crystal	space group	system	method	remark	result
amorphous Co-B-Ti-Cr (15 at.% B, 15 at.% Ti and 4 at.% Cr, balance Co)	-	-	ML-r2SCAN	a learned potential made the glass	energy of formation -0.05 eV per atom
amorphous tantalum aluminum silicon oxide (Ta$_{0.45}$Al$_{0.42}$Si$_{0.13}$O$_{2.015}$)	-	-	an ML model of a learned potential	-	mass per unit volume 4.98 g/cm3
monoclinic Nb$_{2}$GaCu$_{5}$	No. 14	-	ML-HSE06	-	estimated band gap 0.00 eV
tetragonal ZrSi$_{2}$Al$_{9}$	No. 139	-	ML-r2SCAN	-	plasma frequency ω$_{p}$ 6.33 eV
PbSn3Se4	Pm	-	ML-HSE06	-	estimated band gap 0.95 eV
As₂Pd₂Sm	Cm	As_Pd–Pd_As double antisite, charge: 0	ML-r2SCAN	-	defect formation energy E$_{form}$ of a closely spaced antisite pair 1.54 eV
R-3c AlF3(0001) on R-3c Al2O3(0001)	-	-	ML-r²SCAN+rVV10 with HSE06 band edges	-	valence band offset E$_{v}$(AlF$_{3}$) − E$_{v}$(Al$_{2}$O$_{3}$) -3.62 eV
Sr4FeSbS8	Cmmm	at 300 K	ML-r²SCAN+U	-	phonon thermal conductivity of the isotopically pure crystal 1.01 W m⁻¹ K⁻¹
monoclinic Hg$_{3}$ZrO$_{5}$	No. 11	-	ML-HSE06	-	estimated band gap 2.44 eV
Ti$_{5}$Ge$_{3}$/Si(001) interface	-	-	ML-r2SCAN	-	interfacial energy 0.71 J/m^2
amorphous W-B-Ni (23 at.% B and 22 at.% Ni, balance W)	-	-	ML-r2SCAN	a learned potential made the glass	density (d) 15.48 g/cm3
triclinic ZnSi$_{2}$Bi$_{2}$ (100) surface	No. 1	-	ML-RPBE	-	DFT (RPBE) adsorption energy for Cl* -0.80 eV
a-Sn$_{0.8}$Lu$_{0.2}$O$_{1.9}$/GaN interface	-	-	ML-r²SCAN with hybrid band edges	a learned potential made the glass; this method failed a lab check	conduction band offset E$_{c}$(Sn$_{0.8}$Lu$_{0.2}$O$_{1.9}$) − E$_{c}$(GaN) -0.90 eV
I4$_{1}$md TaAs(001)/P6$_{3}$/mmc MoSe$_{2}$(0001)	-	-	ML-r²SCAN+rVV10 with HSE06 band edges	this method failed a lab check	n-type Schottky barrier height 0.58 eV
hexagonal Y$_{3}$Mg$_{3}$PtCuAu	No. 174	-	ML-r2SCAN	-	ΔE$_{f}$ -0.67 eV per atom
trigonal CaSiTeO$_{6}$	No. 149	interstitial O (O$_\text{i}$)	ML-HSE06	further charges may be stable	(+1/0) CTL above the VBM 1.65 eV